# Neural-network predictions for known or invented materials

[ML-r2SCAN+U] BaSr2CoO5 (space group I4/mcm) (remark: without LO-TO splitting): highest phonon wavenumber at q = 0 (without LO–TO splitting) = 721 cm^-1
[ML-r2SCAN+rVV10] titanium nitride (100)/1L tin diselenide contact: work per unit area to rigidly separate the interface = 1.16 J m⁻²
[ML-r2SCAN meta-GGA] MgTi3FeSeO9 (space group P2, No. 3): formation enthalpy = -2.60 eV atom⁻¹
[ML-r2SCAN and HSE06] Al10Ga3Si6As9P4 (space group Pmn21): ε_s = 10.5
[ML-r2SCAN meta-GGA] Pt2Ge/zinc telluride (001) Schottky contact: interfacial energy γ = 0.73 J m⁻²
[ML-r2SCAN meta-GGA] N3Pt2Sn (space group R-3, No. 148): formation enthalpy = 0.13 eV atom⁻¹
[ML-r2SCAN meta-GGA] Lu3Rh on amorphous SiO2 (remark: a learned potential made the glass): unrelaxed W_ad = 2.90 J m⁻²
[ML-r2SCAN with HSE06's shift] amorphous ZnO-Ta2O5-WO3 (15.7 mol% WO3 and 12.4 mol% Ta2O5, balance ZnO) (remark: a learned potential made the glass; this method failed a lab check): estimated band gap energy by the Tauc method = 4.03 eV